Learned estimates of DFT results for known or invented materials.

According to ML-r2SCAN + spin-orbit coupling, Mo6H12AsOCl3 (R3m) has a magnitude of the valence-band spin splitting of 21.42 meV.